Machine-learning estimates, not calculations

When F-43m AlSb(110) on Pa-3 PtAs2(100) is calculated with estimated r²SCAN+rVV10, the work per unit area to separate the interface into two free surfaces is 1.2 J/m2. We ran estimated r²SCAN+rVV10 on AgMg(110)/WB(112) (remark: this method has passed no lab check, and failed one on pairs that react) and found that its reversible work per unit area to separate the interface into two free surfaces is 2.5 J/m2.